Machine-learning estimates, not calculations

Within surrogate r2SCAN+rVV10, F-43m VFeSb(110) on C2/m Al2O3(100) is found to have a work of separation of 0.63 J/m². Within surrogate r2SCAN+rVV10, cubic LiBr(100) covered by tetragonal CaMoO4(101) is found to have a work of separation of 0.41 J/m². Within surrogate r2SCAN+rVV10, monoclinic ZrSe3(001) covered by MAX-phase Zr2InN(0001) (remark: this method failed a lab check: work of separation) is found to have a work of separation of 2.86 J/m². Within surrogate r2SCAN+rVV10, Cu(001) on TaB(101) (CrB structure) (remark: this method has passed no lab check, and failed one on pairs that react) is found to have a work of separation of 3.65 J/m². Within surrogate r2SCAN+rVV10, cubic MgPd(110) covered by CrB-type TaB(001) is found to have a work of separation of 3.35 J/m². Al(111) bonded to TaN-ended TaN(11−21) (ε-TaN structure) was studied in surrogate r2SCAN+rVV10 (remark: this method has passed no lab check, and failed one on pairs that react), where its work of separation equals 2.5 J/m². monoclinic SrBi2O4(100) covered by rhombohedral Ga3PO7(11-20) was studied in surrogate r2SCAN+rVV10, where its work of separation equals 1.01 J/m². Within surrogate r2SCAN+rVV10, monoclinic Al2O3(100) covered by ilmenite-type CaSnO3(01-12) is found to have a work of separation of 1.58 J/m². P4/nmm AgLaOS(001) on R-3m Ba3V2O8(0001) was studied in surrogate r2SCAN+rVV10, where its work of separation equals 0.8 J/m². cubic LaS(100) covered by bcc Li(111) was studied in surrogate r2SCAN+rVV10, where its work of separation equals 0.83 J/m². orthorhombic BaBr2(001) covered by β-TeO3(0001) was studied in surrogate r2SCAN+rVV10, where its work of separation equals 1.18 J/m². Within surrogate r2SCAN+rVV10, rhombohedral Cs2O(10-14) covered by antiperovskite Ti3InN(100) (remark: this method failed a lab check: work of separation) is found to have a work of separation of 1.51 J/m². Within surrogate r2SCAN+rVV10, CuPd(110) bonded to Ta-ended TaN(10−12) (tungsten carbide structure) (remark: this method has passed no lab check, and failed one on pairs that react) is found to have a work of separation of 4.12 J/m². tetragonal Sr2Nb5O9(001) covered by tetragonal CuMnAs(001) was studied in surrogate r2SCAN+rVV10, where its work of separation equals 1.35 J/m². ferroelectric orthorhombic HfO2(100) covered by orthorhombic Co2Si(100) was studied in surrogate r2SCAN+rVV10 (remark: this method failed a lab check: work of separation), where its work of separation equals 2.05 J/m². Within surrogate r2SCAN+rVV10, Y(0001) on ZrSi2(001) (C49 structure) (remark: this method has passed no lab check, and failed one on pairs that react) is found to have a work of separation of 2.78 J/m².